Estimates from a network trained on simulations for materials that may not exist (not calculations)

Q: What does ML-HSE06 hybrid DFT give for triclinic (H<sub>3</sub>O)<sub>4</sub>HfTaF<sub>12</sub> (P-1)?
A: The predicted band gap is 2.2 eV.

Q: What does ML-r2SCAN+rVV10 give for In2SbP (I-42d)?
A: The m<sub>h</sub>* is 0.4 m₀.

Task: estimate the ML-r2SCAN+U result for Li3Fe2Co6AgI16 (P2/m).
Answer: predicted band gap 1.7 eV

Task: estimate the ML-r2SCAN with HSE06 band edges result for LaCu<sub>2</sub> deposited on ZnSe(001) (remark: this method failed a lab check).
Answer: electron barrier height 0.4 eV

Q: What does ML-r2SCAN+rVV10 give for triclinic C<sub>30</sub>F<sub>30</sub>ClNO<sub>6</sub>S (P1)?
A: The conduction-band effective mass is 10 m₀.

Task: estimate the ML-r2SCAN meta-GGA result for rhombohedral LaCO<sub>3</sub> (R-3c) (at 300 K).
Answer: isotopically pure lattice thermal conductivity 2.1 W/(m·K)

Task: estimate the ML-r2SCAN+rVV10 with HSE06 band edges result for Tb replacing Pb in lead(II) oxide (P4/nmm, no. 129) (remark: further charges may be stable; 4f levels left out).
Answer: (+1/0) defect level above the top of the valence band 1.9 eV

Task: estimate the ML-HSE06 hybrid DFT result for BaSrMgSbAs (Cmc21).
Answer: predicted band gap 1.3 eV

Task: estimate the ML-r2SCAN meta-GGA result for bismuth in palladium at 650 K.
Answer: ΔG<sub>seg</sub> (bulk → GB) -0.4 eV

Task: estimate the ML-r2SCAN meta-GGA result for a single aluminum impurity atom in Ag.
Answer: solution energy E<sub>sol</sub> (elemental solute reference) -0.2 eV

Q: What does ML-r2SCAN+U give for monoclinic RaHfS<sub>3</sub> (P2<sub>1</sub>/c) (at 300 K)?
A: The isotopically pure lattice thermal conductivity is 1.0 W/(m·K).

Task: estimate the ML-r2SCAN meta-GGA result for cubic RuSi (Pm-3m).
Answer: mean linear CTE at room temperature 8 ppm/K

Task: estimate the ML-r2SCAN+rVV10 result for monoclinic Ba<sub>2</sub>Cu<sub>2</sub>GeS<sub>5</sub> (C2/m).
Answer: mean κ<sub>lat</sub> at room temperature with no phonon–isotope scattering (r2SCAN phonon BTE) 1.3 W/(m·K)

Q: What does ML-r2SCAN meta-GGA give for Na in Pd at 500 K?
A: The ΔG<sub>seg</sub> (bulk → GB) is -0.3 eV.

Task: estimate the ML-r2SCAN with HSE06 band edges result for S on K's site in K3Y2ScS6 (C2/m) (in the growth that favours it most) (remark: further charges may be stable).
Answer: E<sub>form</sub> (E<sub>F</sub> at midgap) 1.4 eV

Task: estimate the ML-r2SCAN meta-GGA result for trigonal NiScInF<sub>6</sub> (P312).
Answer: m<sub>h</sub>* 1.7 m₀